Calculated results with some random noise added

approximate HSE predicts that the vacancy–vacancy complex (V_Ga–V_N) in wurtzite gallium nitride [P6_3mc, No. 186] has an Eb for (V_Ga-V_N)^3+ from V_Ga^+ + V_N^2+ (positive = bound) of 1.84 eV.